Estimated by a model fitted to DFT

[ML-HSE06] ZrSiO4 in I41/amd, vacancy-mediated Cl diffusion, zircon-type, on O's site, paired with a vacancy of O, charge +1: activation energy for migration = 4.23 eV
[estimated HSE06] bixbyite In2O3 in Ia-3, substitutional Ge on the In sublattice beside Fe in place of one In atom: binding energy (positive if they attract) (Fe_In(+1) + Ge_In(+1) → Fe_In–Ge_In(+2)) = -0.21 eV
[surrogate HSE06] polar orthorhombic HfO2, complex of C at an O site and S substituting for O: complex binding energy for total charge +4 = 1.22 eV
[ML-predicted HSE06] zinc-blende GaAs, complex of In at a Ga site and a Nb atom occupying a Ga site: charge-conserving binding energy for In_Ga(0) + Nb_Ga(+2) → In_Ga–Nb_Ga(+2) = 0 eV